Surrogate-model predictions

diamond cubic Si (space group Fd-3m), complex of a Pt substitutional and the Si self-interstitial (Pt_Si–Si_i) by ML-predicted hybrid DFT (HSE06) => E_b (positive if bound) for Pt_Si[0] + Si_i[+1] ⇌ (Pt_Si-Si_i)[+1] 2.32 eV
zinc-blende InP, complex of a Be dopant on an In site and vanadium at an interstitial site by surrogate hybrid DFT (HSE06) => E_b (positive if bound) for neutral defects 2.02 eV
antiferrodistortive SrTiO3, complex of a La dopant on a Ti site and a Zn dopant on a Sr site (La_Ti–Zn_Sr) by ML-estimated hybrid DFT (HSE06) => E_b (positive if bound) for La_Ti[+1] + Zn_Sr[0] ⇌ (La_Ti-Zn_Sr)[+1] 0.73 eV
A-type La2O3, complex of an Y dopant on a La site and Cr at an interstitial site (Y_La–Cr_i) by estimated hybrid DFT (HSE06) => E_b (positive if bound) for Y_La[0] + Cr_i[+3] ⇌ (Y_La-Cr_i)[+3] 0.38 eV
tetragonal SnO, complex of F at an interstitial site and Mn at an interstitial site (F_i–Mn_i) by ML-hybrid DFT (HSE06) => E_b (positive if bound) for neutral defects 1.14 eV
α-Al2O3 (space group R-3c), Se on O's site next to Zn on Al's site by ML-hybrid DFT (HSE06) => E_b (positive if bound) for Se_O[0] + Zn_Al[-1] ⇌ (Se_O-Zn_Al)[-1] 0.3 eV
monoclinic InGaZnO4 (space group P2/m), complex of an Al dopant on an In site and an O vacancy defect (Al_In–Vac_O), ordered mixed crystal by ML-estimated hybrid DFT (HSE06) => E_b (positive if bound) for Al_In[0] + Vac_O[+2] ⇌ (Al_In-Vac_O)[+2] 0.29 eV
zircon (ZrSiO4), complex of a Ti dopant on a Zr site and Cr at an interstitial site (Ti_Zr–Cr_i) by ML-predicted hybrid DFT (HSE06) => E_b (positive if bound) for E_F = E_v + E_g/2 0.91 eV
m-HfO2, complex of Mn at an interstitial site and N at an interstitial site (Mn_i–N_i) by ML-predicted hybrid DFT (HSE06) => E_b (positive if bound) for Mn_i[+1] + N_i[-3] ⇌ (Mn_i-N_i)[-2] 1.73 eV
zinc-blende GaP, complex of a C dopant on a P site and a Hf dopant on a Ga site (C_P–Hf_Ga) by ML-predicted hybrid DFT (HSE06) => E_b (positive if bound) for neutral defects 2.82 eV
wurtzite AlN (space group P63mc), In on Al's site next to a vacancy of Al by ML-predicted hybrid DFT (HSE06) => E_b (positive if bound) for neutral defects 0.09 eV
hafnon (HfSiO4), complex of Be at an interstitial site and F at an interstitial site (Be_i–F_i) by ML-hybrid DFT (HSE06) => E_b (positive if bound) for Be_i[-2] + F_i[-1] ⇌ (Be_i-F_i)[-3] -0.23 eV
beta-Ga2O3 (space group C2/m), Al on Ga's site next to Mn on Ga's site by surrogate hybrid DFT (HSE06) => E_b (positive if bound) for Al_Ga[0] + Mn_Ga[0] ⇌ (Al_Ga-Mn_Ga)[0] 0.02 eV
α-quartz SiO2 (space group P3221), Ga on O's site next to interstitial N by ML-hybrid DFT (HSE06) => E_b (positive if bound) for E_F = E_v + E_g/2 3.5 eV
4H-SiC, complex of an Ag dopant on a Si site and O at an interstitial site (Ag_Si–O_i) by estimated hybrid DFT (HSE06) => E_b (positive if bound) for Ag_Si[-3] + O_i[0] ⇌ (Ag_Si-O_i)[-3] 0.32 eV
anatase (TiO2), complex of a Ca dopant on a Ti site and a Li dopant on a Ti site (Ca_Ti–Li_Ti) by ML-predicted hybrid DFT (HSE06) => E_b (positive if bound) for neutral defects 1.08 eV
β-Si3N4, complex of a Zn dopant on a Si site and a Zr dopant on a Si site (Zn_Si–Zr_Si) by ML-hybrid DFT (HSE06) => E_b (positive if bound) for E_F = E_v + E_g/2 0.17 eV
α-Ge, complex of a Bi substitutional and C at an interstitial site (Bi_Ge–C_i) by ML-hybrid DFT (HSE06) => E_b (positive if bound) for Bi_Ge[+1] + C_i[-1] + e⁻ ⇌ (Bi_Ge-C_i)[-1] 0.73 eV
zinc-blende CdTe, complex of a Nb dopant on a Cd site and Be at an interstitial site (Nb_Cd–Be_i) by surrogate hybrid DFT (HSE06) => E_b (positive if bound) for Nb_Cd[0] + Be_i[+2] + e⁻ ⇌ (Nb_Cd-Be_i)[+1] 0.46 eV
monoclinic ordered Hf0.5Zr0.5O2 (space group Pc), complex of an Al dopant on a Hf site and a Lu dopant on a Hf site (Al_Hf–Lu_Hf), ordered mixed crystal by ML-hybrid DFT (HSE06) => E_b (positive if bound) for neutral defects 1.25 eV
monoclinic ZrO2, complex of an Al dopant on a Zr site and N at an interstitial site (Al_Zr–N_i) by ML-estimated hybrid DFT (HSE06) => E_b (positive if bound) for Al_Zr[-1] + N_i[+2] ⇌ (Al_Zr-N_i)[+1] 1.8 eV
cubic Y2O3, complex of a Nb dopant on an Y site and a Si dopant on an Y site (Nb_Y–Si_Y) by estimated hybrid DFT (HSE06) => E_b (positive if bound) for neutral defects 0.72 eV
cubic Sc2O3, complex of a P dopant on an O site and a Zn dopant on a Sc site (P_O–Zn_Sc) by surrogate hybrid DFT (HSE06) => E_b (positive if bound) for neutral defects 3.22 eV
hexagonal BN, complex of an Ag dopant on a B site and a Li dopant on a B site (Ag_B–Li_B) by ML-estimated hybrid DFT (HSE06) => E_b (positive if bound) for Ag_B[-1] + Li_B[0] ⇌ (Ag_B-Li_B)[-1] 2.33 eV
cubic diamond (C), complex of a Ge substitutional and a Zn substitutional (Ge_C–Zn_C) by ML-predicted hybrid DFT (HSE06) => E_b (positive if bound) for n-type limit, E_F = E_c -1.93 eV
wurtzite GaN (space group P63mc), interstitial Be next to interstitial N by ML-hybrid DFT (HSE06) => E_b (positive if bound) for Be_i[+2] + N_i[-1] ⇌ (Be_i-N_i)[+1] 2.66 eV
cubic CaF2 (space group Fm-3m), complex of a N dopant on a F site and a Ca vacancy defect (N_F–Vac_Ca) by surrogate hybrid DFT (HSE06) => E_b (positive if bound) for N_F[+1] + Vac_Ca[-2] ⇌ (N_F-Vac_Ca)[-1] 1.98 eV
rutile SnO2 (space group P42/mnm), Si on O's site next to a vacancy of O by ML-estimated hybrid DFT (HSE06) => E_b (positive if bound) for neutral defects 1.82 eV
wurtzite BeO (space group P63mc), complex of a Ga dopant on a Be site and Li at an interstitial site (Ga_Be–Li_i) by ML-predicted hybrid DFT (HSE06) => E_b (positive if bound) for neutral defects 3.51 eV
zinc-blende GaSb (space group F-43m), N on Sb's site next to Zr on Ga's site by estimated hybrid DFT (HSE06) => E_b (positive if bound) for neutral defects 0.52 eV
zinc-blende SiGe (space group F-43m), interstitial Co next to interstitial Li, an ordered alloy by ML-hybrid DFT (HSE06) => E_b (positive if bound) for Co_i[0] + Li_i[+1] ⇌ (Co_i-Li_i)[+1] 0.16 eV